Estimates for ideal, clean interfaces

crystal, functional, interface separation energy [J/m²]
Co2Si(100) [Pnma] on Dy(0001) [P63/mmc], ML-r2SCAN+rVV10, 4.08
TmIn3(110) [Pm-3m] on Al(100) [Fm-3m], ML-r2SCAN+rVV10, 1.67